Estimated by a model fitted to DFT

When trigonal platinum diselenide (0001) grown on orthorhombic neodymium gallate (110) is calculated with ML-r2SCAN+rVV10 (remark: this method failed a lab check: work of separation), the work of separation is 0.46 J/m².